Crystal & Symmetry & Case & Method & Remark & Result \\
\hline
β-Lu1.25In0.5Sc0.25O3/β-Al1.5Ga0.5O3 interface, pseudomorphic on β-Al1.5Ga0.5O3(−201) & - & - & an ML model of a dielectric-dependent hybrid+SOC & this method failed a lab check & VBO (β-Lu1.25In0.5Sc0.25O3 − β-Al1.5Ga0.5O3) 1.27 eV \\
CuTl2O4 & Pnma & O vacancy & ML-HSE & further charges may be stable & (+/0) defect level above the top of the valence band 0.99 eV \\
Al with Hf in solid solution (500 K) & - & - & ML-r²SCAN & - & Gibbs free energy of grain boundary segregation -0.34 eV \\
rhombohedral SrSnO3 & R3m, rhombohedral & (10-14) facet & ML-r²SCAN & - & surface energy σ 1.38 J/m2 \\
AlAs0.5625P0.4375/AlAs interface, pseudomorphic on InP(001) & - & - & ML-HSE06+SOC & this method failed a lab check & CBO (AlAs − AlAs0.5625P0.4375) 0.21 eV \\
In0.375Ga0.625P/In0.375Al0.625As interface, pseudomorphic on GaAs(110) & - & - & ML-HSE06+SOC & this method failed a lab check & VBO (In0.375Ga0.625P − In0.375Al0.625As) -0.32 eV \\
film of Be(0001) on Si3N4(10−10) (α-silicon nitride type) & - & - & ML-r²SCAN+rVV10 with HSE06 band edges & - & barrier height ΦBn 3.82 eV \\
ZrPt2Au & I-4m2 & - & ML-r²SCAN & - & unscreened plasma frequency 4.68 eV \\
amorphous Ca0.7Si0.3O0.95N0.24 on 3C-SiC & - & - & ML-r²SCAN with hybrid band edges & a learned potential made the glass; this method failed a lab check & conduction band discontinuity (Ca0.7Si0.3O0.95N0.24 relative to 3C-SiC) 2.27 eV \\
rhombohedral La2NdAl9 & R-3m, rhombohedral & - & ML-HSE & 4f levels left out & predicted band gap 0.00 eV \\
monoclinic LiBiSeO & C2/m, monoclinic & - & ML-r²SCAN+rVV10 & - & shear elastic modulus 20.2 GPa \\
monoclinic Cs2KTc2AgO8 & Cc, monoclinic & - & ML-r²SCAN & - & shear elastic modulus 9.3 GPa \\
amorphous SiO2/HfO2 with an oxide layer of 75% Lu and 25% W & - & - & ML-r²SCAN & a learned potential made the glass; this method failed a lab check; the HfO2 is largely crystalline & ΔVt -0.121 V \\
trigonal Na2Y2Th5 & P-3m1, trigonal & - & ML-r²SCAN+rVV10 & - & shear elastic modulus 17.9 GPa \\
orthorhombic CaTiCO5 & P212121, orthorhombic & - & ML-r²SCAN & - & predicted band gap 3.23 eV \\
orthorhombic CuMnTiO4 & Imma, orthorhombic & Mg_Cu center & ML-HSE & further charges may be stable & (0/-) defect level above the top of the valence band 1.43 eV \\